These calculated values have been blurred a little, so none is exact

silicon, aluminum at a silicon site next to an extra, interstitial lithium atom by approximate HSE06 → complex binding energy with E_F at mid-gap 0.49 eV
wurtzite AlN (P63mc), nearest-neighbor pair of a N vacancy and Zr at an Al site by approximate HSE06 → thermodynamic +2/+1 level above the valence band 2.71 eV
wurtzite GaN, one C atom in place of a host Ga atom with In occupying one Ga site as its nearest neighbour by approximate HSE06 → binding energy (positive if they attract) (Fermi level at the conduction band's bottom) 0.05 eV
β-Ga2O3 (C2/m), nearest-neighbour configuration of Ca substituting for Ga and a single F atom replacing O by approximate HSE06 → binding energy with pair and constituents neutral 4.03 eV
4H-SiC (P63mc), complex of a vacant Si site and interstitial H by approximate HSE06 (remark: v_Si–H_i can rearrange into a lower defect; v_Si can rearrange into a lower defect) → binding energy for v_Si(-1) + H_i(-1) → v_Si–H_i(-2) 3.77 eV
polar orthorhombic HfO2, nearest-neighbour configuration of C substituting for O and Ta substituting for Hf by approximate HSE06 (remark: some electrons of C_O–Ta_Hf(-5) may be the host's own; C_O–Ta_Hf(-5) may not be converged) → E_C − ε(-3/-5) -0.17 eV
HfZrO4 (Pc), H_i interstitial next to an oxygen interstitial, an ordered alloy by approximate HSE06 → energy released by the reaction H_i(+1) + O_i(-2) → H_i–O_i(-1) 0.58 eV